LaInSeS2 (Pnma, orthorhombic) | ML-r2SCAN+rVV10 shifted to the HSE06 gap | estimated onset energy in excess of the band gap Eg 0.294 eV